{"compound": "orthorhombic potassium tetrathioantimonate", "method": "ML-r2SCAN+rVV10", "K_0 [GPa]": 20}